crystal, symmetry, functional, result
Fe₃GaAs₃, "P6₃mc, no. 186", ML-r2SCAN+rVV10, enthalpy of formation 0.0 eV/atom
Ni(111) on BiOCl(001) (matlockite structure), -, ML-r2SCAN+rVV10 with HSE06 band edges, electron Schottky barrier -0.1 eV